compound	symmetry	functional	result
Al12Ni6Te	Im-3	ML-r²SCAN	T_lum (film thickness 10 nm) 16.7 %
Cr₂GaIrNiSi₂Zr	R3m	ML-r²SCAN	mean-field estimate of the ordering temperature 854 K
Al₆Ga₁₆Sr₃Zn₄	Immm	ML-r²SCAN	imaginary part of the interband dielectric function at 0.75 eV 92
AcNiP₂	I4/mmm	ML-r²SCAN+rVV10	volume 19.6 Å³/atom
La₂MgSi₃Zn₄	P4̄m2	ML-r²SCAN	Debye velocity 3.37 km s⁻¹
Ca₂Mg₈Pd₄Zn₉	P2/m	ML-r²SCAN	longitudinal sound velocity 4.52 km s⁻¹
As₂Ga₄IrRh	Cmme	ML-r²SCAN	second-order elastic constant C13 87 GPa
O₃Zn₂	Fdd2	ML-r²SCAN	maximum thin-film energy harvesting figure of merit 6.59 GPa